* amorphous Si0.87Y0.13Ox: ML-r2SCAN (remark: a learned potential made the glass) formation energy per atom -3.01 eV/atom
* amorphous S0.64Ge0.17Te0.12Ga0.07: ML-r2SCAN+D3 (remark: a learned potential made the glass) formation energy per atom -0.21 eV/atom